These calculated values have been blurred a little, so none is exact.

For the transition level ε(5+/1+) measured from the VBM of C on O's site next to Cl on O's site in β-Ga2O3 (C2/m) (remark: C_O–Cl_O(+5) may not be converged; the host may rearrange around C_O–Cl_O(+5)), approximate HSE yields 2.1 eV.
For the O vacancy adjacent to La substituting for Zr (V<sub>O</sub>–La<sub>Zr</sub>) in HfZrO<sub>4</sub> (hafnium zirconate) (Pc, an ordered alloy), the transition level ε(1+/0) measured from the VBM expected from approximate HSE is 3.6 eV.
Our approximate HSE estimate of the transition level ε(1-/2-) measured from the VBM for F substituting for O adjacent to F substituting for O (F<sub>O</sub>–F<sub>O</sub>) in zircon (ZrSiO<sub>4</sub>) (remark: the host may rearrange around F_O–F_O(-1)) is about 6.10 eV.
Estimated transition level ε(1+/0) measured from the VBM for Ti substituting for Si adjacent to P substituting for C (Ti<sub>Si</sub>–P<sub>C</sub>) in 4H-carborundum (approximate HSE): about 2.2 eV.
If you need the transition level ε(1+/0) measured from the VBM for Ti on Ga's site next to a vacancy of O in β-Ga2O3 (C2/m), approximate HSE gives 3.21 eV.
With approximate PBE0, the transition level ε(1+/0) measured from the VBM for Li at an interstitial site adjacent to Ti substituting for Hf (Li<sub>i</sub>–Ti<sub>Hf</sub>) in monoclinic hafnium dioxide (P2<sub>1</sub>/c) is 4.0 eV.
The value we adopt for the approximate HSE transition level ε(2+/0) measured from the VBM of F substituting for O adjacent to F substituting for O (F<sub>O</sub>–F<sub>O</sub>) in β-gallia (C2/m) (remark: at or just beyond a band edge in HSE06) is about 3.8 eV.
The approximate HSE functional places the transition level ε(1+/0) measured from the VBM for O at an interstitial site adjacent to substitutional In (O<sub>i</sub>–In<sub>Si</sub>) in diamond cubic elemental silicon (Fd-3m) at -0.19 eV.
Here the transition level ε(4+/2+) measured from the VBM for a vacancy of O next to a vacancy of O in wurtzite ZnO (P63mc) (remark: v_O–v_O(+4) may not be converged) is given by approximate PBE0 as about 1.2 eV.
